The following values are all machine-learning estimates of the named functional's results, rather than calculations or measurements. Some random noise has been added.

Q: What is the ML-estimated HSE06 pair binding energy (energy of the isolated neutral defects minus that of the neutral pair) for the Hf-on-Al substitution and a single La atom replacing Al side by side in AlAs? A: 0.3 eV.
Method: ML-estimated r2SCAN+rVV10; property: separation energy per unit area (after relaxation, impurity kept on the side that minimizes the energy); structure: the Ag(111)/W2C(101) (ζ-Fe2N structure) interface after the addition of S at 3.5 atoms per nm² (remark: this method has passed no lab check, and failed one on pairs that react); value: 1.0 J/m2.
ML-estimated r2SCAN film-substrate work of separation (including relaxation, with the impurity remaining on the surface where it is more stable) for the Rh(001)/polar orthorhombic hafnia-type ZrO2(100) boundary decorated with H at 0.92 monolayer coverage (remark: not checked against measurements): about 0.5 J/m².
At the ML-estimated HSE06 level, the interstitial binding energy (relative to the existing neutral cluster and a distant neutral interstitial, positive if bound) for interstitial Ru held at a vacant site bordered by three N in substitutional positions in Si (Fd-3m) is 2.2 eV.
Estimated dopant segregation energy (best interface site relative to the semiconductor interior, negative if the interface is preferred) for P on the Si sublattice at the junction of IrO2 and Si(001) (remark: an idealized interface) (ML-estimated r2SCAN): -1.3 eV.
With exchange and correlation described by ML-estimated r2SCAN, the best-site segregation energy (interface minus semiconductor interior) for one Ge atom in place of a host Si atom sitting between the CoSi2 (fluorite type) film and the Si(110) surface (remark: an idealized interface) is 0.3 eV.
Q: What is the ML-estimated r2SCAN work of separation after relaxation for an overlayer of Mg(0001) on B-ended MgB2(0001) (aluminium diboride structure) with 1.8 atoms/nm² of H at the buried interface (remark: not checked against measurements)? A: about 3.5 J/m².
As for W at an interstitial site in the first coordination shell of Bi on the Zn sublattice in zinc-blende ZnSe, the binding energy (energy released when two neutral defects form a neutral pair) with ML-estimated HSE06 comes out at 1.4 eV.
Density functional theory with ML-estimated HSE06 puts the binding energy (drop in energy from two distant neutral defects to one neutral pair) for the Mg_Al substitutional defect adjacent to the Li_i defect in Al2O3 (R-3c) at about 6.5 eV.
Based on ML-estimated r2SCAN+rVV10, the impurity-modified work of separation for delafossite-type PtCoO2(11-20) coated with CuPd(110), with 8.7 atoms of N per square nanometre at the boundary (remark: this method has passed no lab check, and failed one on pairs that react) is estimated at 1.0 J/m².
[ML-estimated r2SCAN] The relaxed work of separation for W(110) in contact with rock salt-type HfN(110) across an interface containing 8.1 atoms of C per square nanometre (remark: not checked against measurements) is about 3.9 J/m2.
Q: What is the ML-estimated r2SCAN+rVV10 relaxed separation work (lower of the values for leaving the impurity on the film or on the substrate) for the Nb(110)/HfSi(210) (FeB structure) interface after the addition of 6.6e14 atoms/cm² of H (remark: this method has passed no lab check, and failed one on pairs that react)? A: 3.38 J/m².
